Estimates, from a fitted model

compound | ML-estimated coefficient of thermal conductivity [W/(cm K)]
Ti2TaHfPrO10 = 0.015
RbLuMo2O8 = 0.024
MoI2Br6 = 0.008
Co2Pt = 0.8
FeAsS4 = 0.040
Pd2Ir3La = 0.18
LiCa0.85Cd0.15F3 = 0.023
YbKTe2 = 0.014
ErLiSi2O6 = 0.037
IrF4 = 0.033
GaBe9Sb6P = 0.09
CdY2O4 = 0.050
La2SeO6 = 0.032
Rb2P8S3Br2 = 0.013
Fe0.6Ce2.4S = 0.014
Sr(HO)2 = 0.08
tetragonal Gd0.97Sc0.03VO4 [I41/amd, #141] = 0.08
YSmO3 = 0.025
Ag5Se2Br = 0.0027
Li0.03MgAg0.97Sb = 0.054
RbCuSe = 0.021
Al5Dy3S12 = 0.021
indium(III) chloride = 0.017
Lu2CrO6 = 0.036
Zn0.89Be0.11Se = 0.051
NiHf6Se2 = 0.09
LaSmO3 = 0.021
MnSn2Ge3 = 0.10
Mn3Se2O7 = 0.020
Fe2Dy2Ge = 0.022
BaBe2Sb2 = 0.039
NiY7 = 0.013